# Approximate values from a learned model for known or invented materials

[ML-r2SCAN with HSE06 band edges] FeNi3 on AlGaN2(10-10) (remark: this method failed a lab check): E_c − E_F at the interface = 2.15 eV
[ML-DFT (r2SCAN)] tetragonal Pd4 Ru1 Ti5 (No. 123): estimated energy gap = 0.00 eV
[ML-r2SCAN+rVV10 with HSE06 band edges] Pm-3m AuZn(110) on P-3m1 CaMg2Sb2(0001) (remark: this method failed a lab check): E_c − E_F at the interface = 0.84 eV
[ML-DFT (r2SCAN)] cubic Ca1 O4 Pd3 (No. 223), neutral missing O atom (v_{O}), O-rich limit: energy of formation = 3.33 eV
[ML-DFT (r2SCAN)] hexagonal Fe2 La7 Na2 P2 Ru2 (No. 174): estimated energy gap = 0.00 eV
[ML-DFT (r2SCAN)] amorphous Zn15Te70Se15 (at.%) (remark: a learned potential made the glass): total dielectric constant (electronic + ionic) = 28.9
[ML-DD-r2SCANH with spin-orbit coupling] monoclinic Ga1 Mn1 Na1 O3 S1 (No. 13): estimated energy gap = 3.08 eV
[ML-DFT (r2SCAN)] largely disordered Nb3Ti on amorphous HfO2 (remark: a learned potential made the glass; this method failed a lab check): EWF = 3.72 eV
[ML-DFT (r2SCAN)] monoclinic ordered Gd3In0.125Ga0.875O6 (No. 8): m_h = 7.9 m_e
[ML-DFT (r2SCAN)] rhombohedral Ca4 Li1 P4 Pd11 (No. 166): estimated energy gap = 0.00 eV
[ML-DFT (r2SCAN)] tetragonal Ca2 Fe6 P5(112) (No. 139): vacuum work function = 4.01 eV
[ML-DFT (r2SCAN)] orthorhombic Li1 O9 P3 Sr1 (No. 19), neutral missing P atom (v_{P}), P-rich limit: energy of formation = 10.83 eV
[ML-r2SCAN with HSE06's shift] amorphous Cs12Sb26Te35Se27 (at.%) (remark: a learned potential made the glass; this method failed a lab check): estimated E_g (Tauc) = 1.02 eV
[ML-DFT (r2SCAN)] amorphous (SiO2)0.678(B2O3)0.17(ZrO2)0.152 (remark: a learned potential made the glass): total dielectric constant (electronic + ionic) = 4.84
[an ML model of a learned potential] amorphous Ge17As11Se72 (at.%): specific mass = 4.01 g/cc
[ML-DFT (r2SCAN)] rhombohedral Bi1 Br1 Ca2 (No. 160) (remark: without LO-TO splitting): maximum zone-center phonon frequency (no LO-TO splitting) = 202 cm^-1
[ML-r2SCAN+U] rhombohedral B2 Ni1 O6 Ti1 (No. 146): electron effective mass m* = 12.6 m_e
[ML-r2SCAN+rVV10] film of hexagonal Cr2AlC(0001) on tetragonal SnO2(100) (remark: this method failed a lab check): work of separation W_sep = 3.82 J m-2
[ML-r2SCAN+rVV10] single-layer HfS2 supported on Tl(0001): unrelaxed work of separation W_sep = 0.56 J m-2
[ML-DFT (r2SCAN)] amorphous (GeO2)0.55(ZrO2)0.45 (remark: a learned potential made the glass): total dielectric constant (electronic + ionic) = 12.7
[ML-r2SCAN+rVV10] orthorhombic Pd1 Sb3 Sr2 (No. 25): estimated energy gap = 0.00 eV
[an ML model of a dielectric-dependent hybrid + SOC] AgTa0.25Nb0.75O3/KNbO3 heterojunction on SrTiO3(001) (remark: this method failed a lab check): valence band offset (AgTa0.25Nb0.75O3 relative to KNbO3) = 0.80 eV
[ML-DFT (r2SCAN)] monoclinic Ba2 Ga1 Sn1 (No. 11), Ba–Sn antisite pair, charge: 0: energy cost of swapping two nearby atoms = 2.61 eV
[ML-HSE06 + SOC] ZnTe/ZnSeTe (62.5% Te) heterojunction on GaAs(110) (remark: this method failed a lab check): valence band offset (ZnTe relative to ZnSe0.375Te0.625) = 0.37 eV